Estimates, from a fitted model

The accepted ML-estimated formation enthalpy of KFe(SeO4)2 [C2/m] is -1.22 eV/at..
The ML-estimated band gap of Na2SrGe0.94Sn0.06S4 has a value of 3.56 electronvolts.
As a reference point, tetragonal YAl<sub>4</sub>Si<sub>4</sub> (I4<sub>1</sub>/acd, no. 142) has an ML-estimated lattice parameter c of 32.04 Å.
The reference value for the ML-estimated band gap of Ba3Sm2P4S13.6Se2.4 is 3.5 eV.
Moreover, Hf<sub>0.1</sub>Nb<sub>0.9</sub>B<sub>2</sub> has an ML-estimated hardness of 28 GPa.
Does anyone have the ML-estimated elastic stiffness constant C12 of Cs<sub>2</sub>Se (caesium selenide) handy?
It's 8.2 gigapascals.
The ML-estimated bulk modulus of NbSb<sub>0.546</sub>N<sub>0.364</sub> equals 178 GPa.
OK so MoCl<sub>6</sub> has an ML-estimated melting point of 365 kelvin.
It is known that PdI₁.₆Cl₀.₄O₆ has an ML-estimated bandgap of 1.0 eV.
For cubic Ga<sub>4</sub>Ni (Im-3m, no. 229): ML-estimated Debye temperature ≈ 300 K
Nominal ML-estimated bulk modulus B of Cs<sub>2</sub>Sr<sub>6</sub>Fe<sub>3</sub>H<sub>20</sub>: 38.3 GPa
> what's the room-temperature ML-estimated refractive index of cubic VAg<sub>3</sub>S<sub>4</sub> (P-43m, no. 215)?
2.54
Right, the ML-estimated volume per atom of Ca<sub>2</sub>MnO<sub>6</sub>Ir is 10.92 Å^3.
The ML-estimated Debye temperature θ_D of LaFe<sub>4</sub>As<sub>0.24</sub>Sb<sub>11.76</sub> is 329 kelvins.
We study Cs<sub>4</sub>I<sub>6</sub>Mn, whose ML-estimated band-gap energy is 2.93 eV.
Key facts about CsErSiO<sub>4</sub>
• ML-estimated energy gap: 6.20 eV